Surrogate-model predictions for known or invented materials:

ML-r2SCAN predicts that Pd2Pt3Al3 in F-43m has a −ε′/ε″ (633 nm) of 0.63.

ML-r2SCAN predicts that orthorhombic CaPd$_{2}$P in Cmcm has a −ε′/ε″ (633 nm) of 0.12.

ML-r2SCAN predicts that CaTaO3 in Pnma has a −ε′/ε″ (633 nm) of 2.20.

ML-r2SCAN predicts that Sc5InTe2Pd4Au4 in P-4 has a −ε′/ε″ (633 nm) of 0.06.

ML-r2SCAN gives tetragonal YIrAl$_{4}$Si$_{2}$ in P4/mmm a −ε′/ε″ (633 nm) of 0.04.

ML-r2SCAN+rVV10 gives rhombohedral Sn$_{4}$Au in R-3m a −ε′/ε″ (633 nm) of 1.26.

ML-r2SCAN predicts that orthorhombic Zr$_{7}$Sc$_{12}$Ti$_{4}$NbB$_{24}$ in Cmm2 has a −ε′/ε″ (633 nm) of 0.00.

ML-r2SCAN predicts that tetragonal La$_{3}$Zn$_{3}$In$_{4}$Rh$_{9}$ in P4mm has a −ε′/ε″ (633 nm) of 0.17.

ML-r2SCAN+rVV10 predicts that tetragonal Cu$_{3}$HgSe$_{4}$ in I-42m has a −ε′/ε″ (633 nm) of 1.73.

ML-r2SCAN predicts that tetragonal CaNi$_{7}$Ge$_{2}$ in I4/mmm has a −ε′/ε″ (633 nm) of 0.36.

ML-r2SCAN predicts that tetragonal TiV$_{6}$Ga in P4/mmm has a −ε′/ε″ (633 nm) of 0.06.

ML-r2SCAN predicts that LaCa2 in Immm has a −ε′/ε″ (633 nm) of 0.89.